ML estimates for materials that may not exist.

With ML-r2SCAN, we obtain for a La/ZrO2 stack (remark: a learned potential made the glass) a unrelaxed work of separation of 3.85 J/m². Calculations on VSb2 (vanadium diantimonide) (space group C2/m, #12) with ML-r²SCAN+rVV10 yield a shear modulus of 67 GPa. Calculations on V2NiO4 (space group Pmma, #51) with ML-r²SCAN+U yield a shear modulus of 79 GPa. With ML-r²SCAN+rVV10, we obtain for amorphous Ge–Sb–Se (22 at.% Ge, 9 at.% Sb and 69 at.% Se) (remark: a learned potential made the glass) a Young's modulus of 14.8 GPa. Calculations on a NiZn/SiO2 stack with ML-r2SCAN (remark: a learned potential made the glass) yield a unrelaxed work of separation of 0.28 J/m². With ML-r2SCAN, we obtain for a dilute Nb solute in bcc vanadium a heat of solution from its element of 0.22 eV. With ML-r2SCAN, we obtain for Pd2ThO6 (space group P4_2/mnm, #136) a predicted band gap of 0.62 eV. Calculations on the (02-21) facet of Zr2RhAl3 (space group R-3m, #166) with ML-RPBE yield an adsorption energy of NH by RPBE of -1.18 eV.